tetragonal AlGa2Sb3 [I-4m2], substitutional tin impurity at the antimony site (SnSb) by ML-r2SCAN+rVV10 with HSE06 band edges (remark: further charges may be stable) -> acceptor level (0/−1) above E_v 0.01 eV
hexagonal GaK6Na3P4 [P63/mmc], antisite sodium on the gallium sublattice (NaGa) by ML-HSE06 (remark: further charges may be stable) -> acceptor level (0/−1) above E_v 0.69 eV
Ca3ZrSi2O9 [P21/c], Er on Zr's site by ML-r2SCAN with HSE06 band edges (remark: further charges may be stable; 4f levels left out) -> acceptor level (0/−1) above E_v 1.39 eV
tetragonal InS3Sc [I41md], substitutional nitrogen impurity at the sulfur site (NS) by ML-HSE06 (remark: further charges may be stable) -> acceptor level (0/−1) above E_v 0.31 eV
triclinic As4Ba3Nb2O18 [P-1], oxygen vacancy (VO) by ML-r2SCAN with HSE06 band edges (remark: further charges may be stable) -> acceptor level (0/−1) above E_v 4.04 eV
CaSiO3 [Pm-3m], Li on Ca's site by ML-r2SCAN with HSE06 band edges (remark: further charges may be stable) -> acceptor level (0/−1) above E_v 0.74 eV
monoclinic BaO3Si [C2/c], oxygen self-interstitial (O_i) by ML-r2SCAN with HSE06 band edges (remark: further charges may be stable) -> acceptor level (0/−1) above E_v 2.86 eV
monoclinic BeCsO4V [P21/c], beryllium vacancy (Vac_Be) by ML-DD-RSH-CAM (remark: further charges may be stable) -> acceptor level (0/−1) above E_v 3.15 eV
Sn3Ge2Pd3Se8S8 [P2/c], Sn vacancy by ML-r2SCAN+rVV10 with HSE06 band edges (remark: further charges may be stable) -> acceptor level (0/−1) above E_v 0.72 eV
monoclinic C6H4CsSO3 [P21/c], hydrogen vacancy (VH) by ML-r2SCAN+rVV10 with HSE06 band edges (remark: further charges may be stable) -> acceptor level (0/−1) above E_v 2.36 eV
monoclinic BaGeO8P2 [C2/m], substitutional zinc impurity at the germanium site (ZnGe) by ML-r2SCAN with HSE06 band edges (remark: further charges may be stable) -> acceptor level (0/−1) above E_v 1.67 eV
Al2HfO5 [Pnnm], B on Hf's site by ML-r2SCAN with HSE06 band edges (remark: further charges may be stable) -> acceptor level (0/−1) above E_v 1.79 eV
tetragonal Al14As30Mg21Mn3 [I-42m], substitutional selenium impurity at the arsenic site (SeAs) by ML-r2SCAN+rVV10 with HSE06 band edges (remark: further charges may be stable) -> acceptor level (0/−1) above E_v 2.05 eV
Na6SnO8 [Fm-3m], interstitial Sn by ML-r2SCAN with HSE06 band edges (remark: further charges may be stable) -> acceptor level (0/−1) above E_v 3.29 eV
trigonal PtS2 [P-3m1], substitutional oxygen impurity at the sulfur site (OS) by ML-HSE06 (remark: further charges may be stable) -> acceptor level (0/−1) above E_v 1.25 eV
monoclinic BaO17Si5Y4 [P21/m], substitutional potassium impurity at the barium site (KBa) by ML-r2SCAN with HSE06 band edges (remark: further charges may be stable) -> acceptor level (0/−1) above E_v 1.55 eV
Ag2CdSnTe4 [I-4], Ag on Cd's site by ML-r2SCAN+rVV10 with HSE06 band edges (remark: further charges may be stable) -> acceptor level (0/−1) above E_v 0.03 eV
tetragonal O5S2Sm2Ti2 [I4/mmm], substitutional silver impurity at the titanium site (AgTi) by ML-HSE06 (remark: further charges may be stable; 4f levels left out) -> acceptor level (0/−1) above E_v 0.16 eV
half-Heusler AuPbSc, gold vacancy (VAu) by ML-HSE06 (remark: further charges may be stable) -> acceptor level (0/−1) above E_v 0.00 eV
AgScSe2 [P-3m1], Mg on Sc's site by ML-r2SCAN with HSE06 band edges (remark: further charges may be stable) -> acceptor level (0/−1) above E_v 0.00 eV
monoclinic Ca3In2P4 [C2/c], substitutional chromium impurity at the indium site (CrIn) by ML-HSE06 (remark: further charges may be stable) -> acceptor level (0/−1) above E_v 0.53 eV
tetragonal BeN4Si2Zn [I-4], substitutional aluminum impurity at the silicon site (AlSi) by ML-r2SCAN with HSE06 band edges (remark: further charges may be stable) -> acceptor level (0/−1) above E_v 0.90 eV
Ba4SbAsSe [I4mm], As on Se's site by ML-HSE06 (remark: further charges may be stable) -> acceptor level (0/−1) above E_v 0.21 eV
MgAl3SbO8 [R-3m], N on O's site by ML-r2SCAN with HSE06 band edges (remark: further charges may be stable) -> acceptor level (0/−1) above E_v 2.70 eV